Values estimated by a neural network for materials that may not exist

[ML-HSE06] KRb2BN2 (No. 15): predicted electronic band gap = 2.7 eV
[ML-DD-r2SCANH with r2SCAN's spin-orbit coupling] Rb4Zn3V3O12Cl (P63): predicted electronic band gap = 7.0 eV
[ML-HSE06] ZnB12H12 (C2/c): predicted electronic band gap = 5.7 eV
[ML-HSE06+D3] Na2ZnSiSe4 (No. 5): predicted electronic band gap = 3.2 eV
[ML-HSE06] La2SiO4(HfN2) (No. 2): predicted electronic band gap = 4.0 eV
[ML-HSE06] MnSbO4 (No. 14): predicted electronic band gap = 2.4 eV
[ML-HSE06] C2H6N8O5 (P-1): predicted electronic band gap = 3.8 eV
[ML-DD-RSH-CAM with spin-orbit coupling] KGaO2 (No. 166): predicted electronic band gap = 6.6 eV
[ML-HSE06] LaGdO3 (Pnma): predicted electronic band gap = 6.1 eV
[ML-HSE06] Mn3Ga2Si3O12 (Cm): predicted electronic band gap = 3.9 eV
[ML-HSE06] KCaHgBr5 (C2/c): predicted electronic band gap = 3.5 eV
[ML-HSE06] Ca3MnBr8 (No. 166): predicted electronic band gap = 4.8 eV
[ML-HSE06] NiHg2O2I2 (P4/mbm): predicted electronic band gap = 1.6 eV
[ML-HSE06] Cs4RbBaCu2P5 (No. 6): predicted electronic band gap = 1.3 eV
[ML-HSE06] Gd3Am3MnI12 (No. 160): predicted electronic band gap = 1.2 eV
[ML-HSE06+D3] LaYMn2Co2P4 (I-4m2): predicted electronic band gap = 0.0 eV
[ML-HSE06] Mg16Cr7SbN24 (No. 6): predicted electronic band gap = 1.3 eV
[ML-G0W0 with spin-orbit coupling] Na4GaAlTa2O10 (Pmc21): predicted electronic band gap = 4.9 eV
[ML-HSE06] DyMn2O5 (No. 55) (remark: 4f levels left out): predicted electronic band gap = 3.2 eV
[ML-HSE06] ZnCd2Cu3F12 (No. 115): predicted electronic band gap = 4.9 eV
[ML-HSE06] BeBiTeP (No. 1): predicted electronic band gap = 0.7 eV
[ML-HSE06] Na3B5O9·Cl2O (No. 29): predicted electronic band gap = 5.2 eV
[ML-HSE06] CsNa2Ca2Nb5O16 (P4/mmm): predicted electronic band gap = 2.8 eV
[ML-HSE06] Zr7NbN8 (No. 225): predicted electronic band gap = 0.0 eV
[ML-HSE06] CuSc3O6 (No. 2): predicted electronic band gap = 2.3 eV
[ML-HSE06] Ba8CoRh7F40 (No. 166): predicted electronic band gap = 1.9 eV
[ML-HSE06] Rb3CaTl3Sn2S6 (No. 99): predicted electronic band gap = 1.1 eV
[ML-HSE06] Ca2BiPtO6 (No. 6): predicted electronic band gap = 0.6 eV
[ML-HSE06] ordered Mg0.25Cd0.75S (No. 215): predicted electronic band gap = 2.7 eV
[ML-HSE06] Na2SrCaBr6 (P21/c): predicted electronic band gap = 5.9 eV
[ML-G0W0 from HSE06 with spin-orbit coupling] Rb3TlO3 (C2/m): predicted electronic band gap = 3.8 eV
[ML-HSE06] Ba3Ge6Te2Se7 (No. 14): predicted electronic band gap = 1.6 eV